{"compound": "W4O3", "space_group": "No. 139", "method": "ML-PBEsol", "E_form [eV atom⁻¹]": -1.01}